Estimated by a model fitted to DFT

According to ML-r2SCAN+rVV10, a film of cubic Ca(100) on cubic GaP(100) (remark: this method failed a lab check: work of separation) has an interfacial work of separation of 3.45 J m-2.
At the ML-r2SCAN+rVV10 level, a film of pyrite-type PdAs<sub>2</sub>(100) on tetragonal InGaAs<sub>2</sub>(001) [zincblende (100)] (remark: this method failed a lab check: work of separation) shows an interfacial work of separation of 1.16 J m-2.
At the ML-r2SCAN+rVV10 level, Pca21 ZrO2(100) on Fd-3m Lu2Ti2O7(100) shows an interfacial work of separation of 1.73 J m-2.
According to ML-r2SCAN+rVV10, a film of tetragonal Hf<sub>2</sub>Si(101) on tetragonal MgF<sub>2</sub>(100) (remark: this method failed a lab check: work of separation) has an interfacial work of separation of 0.72 J m-2.
At the ML-r2SCAN+rVV10 level, a film of cubic YMg(100) on monoclinic Pt<sub>3</sub>Si(10-1) shows an interfacial work of separation of 4.12 J m-2.
According to ML-r2SCAN+rVV10, a film of orthorhombic HfSi(001) on β-Lu<sub>2</sub>Si<sub>2</sub>O<sub>7</sub>(110) (remark: this method failed a lab check: work of separation) has an interfacial work of separation of 1.19 J m-2.
At the ML-r2SCAN+rVV10 level, a film of hexagonal Ti<sub>5</sub>Si<sub>3</sub>(10-10) on hexagonal PdTe(0001) shows an interfacial work of separation of 3.97 J m-2.
At the ML-r2SCAN+rVV10 level, a film of hexagonal Ni<sub>3</sub>N(11-21) on cubic SrMg(110) shows an interfacial work of separation of 2.72 J m-2.
According to ML-r2SCAN+rVV10, a film of tetragonal LiOH(001) on tetragonal ZrO<sub>2</sub>(001) has an interfacial work of separation of 0.74 J m-2.
According to ML-r2SCAN+rVV10, Pm-3m FeRh(110) on Fd-3m LiGa(110) has an interfacial work of separation of 2.85 J m-2.
According to ML-r2SCAN+rVV10, a film of cubic Ag<sub>2</sub>O(100) on monoclinic Sc<sub>2</sub>Si<sub>2</sub>O<sub>7</sub>(010) has an interfacial work of separation of 1.62 J m-2.
According to ML-r2SCAN+rVV10, a film of CaFe2O4-type SrIn<sub>2</sub>O<sub>4</sub>(001) on scheelite CaWO<sub>4</sub>(101) has an interfacial work of separation of 1.07 J m-2.
At the ML-r2SCAN+rVV10 level, P212121 BaGeO3(001) on Fm-3m NaI(100) shows an interfacial work of separation of 0.48 J m-2.
According to ML-r2SCAN+rVV10, P4/nmm AgLaOS(102) on I-42d CdSnAs2(100) has an interfacial work of separation of 0.59 J m-2.
At the ML-r2SCAN+rVV10 level, F-43m ScPtSb(110) on F-43m BP(110) shows an interfacial work of separation of 1.89 J m-2.
According to ML-r2SCAN+rVV10, Immm Nb3B4(001) on Fm-3m Al(100) has an interfacial work of separation of 3.52 J m-2.
At the ML-r2SCAN+rVV10 level, a film of tetragonal ZrSiSe(001) on tetragonal SrHCl(001) (remark: this method failed a lab check: work of separation) shows an interfacial work of separation of 0.22 J m-2.
At the ML-r2SCAN+rVV10 level, RuAl(110) deposited on B-ended W<sub>2</sub>B(001) (remark: this method has passed no lab check, and failed one on pairs that react) shows an interfacial work of separation of 4.36 J m-2.
According to ML-r2SCAN+rVV10, R-3m Ti5Al2C3(0001) on F-43m GaAs(111)B (remark: this method failed a lab check: work of separation) has an interfacial work of separation of 3.65 J m-2.
According to ML-r2SCAN+rVV10, Pnma Ir2Si(010) on F-43m GaP(100) (remark: this method failed a lab check: work of separation) has an interfacial work of separation of 2.93 J m-2.
According to ML-r2SCAN+rVV10, a film of cubic FeSi(110) on cubic LaP(100) has an interfacial work of separation of 1.78 J m-2.
According to ML-r2SCAN+rVV10, Nb(110) deposited on rock salt-structured TaN(001) (remark: this method has passed no lab check, and failed one on pairs that react) has an interfacial work of separation of 3.28 J m-2.
At the ML-r2SCAN+rVV10 level, Sc(0001) on Pd-ended PdCoO2(0001) (delafossite structure) (remark: this method has passed no lab check, and failed one on pairs that react) shows an interfacial work of separation of 5.83 J m-2.
At the ML-r2SCAN+rVV10 level, a film of cubic Nb<sub>3</sub>Al<sub>2</sub>C(100) on orthorhombic HfSi<sub>2</sub>(001) shows an interfacial work of separation of 3.25 J m-2.